crystal & space group & system & theory & remark & result \\
\hline
orthorhombic Nb2BeSi3 & Amm2 & (311) slab & ML-r²SCAN & - & work function 4.35 eV \\
a-SiO2/(Sc,La)Ox/a-HfO2 (interlayer with Sc:La = 50:50 and 10.9×10¹⁴ cations cm⁻²) & - & - & ML-r²SCAN & a learned potential made the glass; this method failed a lab check; the HfO2 is largely crystalline & threshold shift -0.414 V \\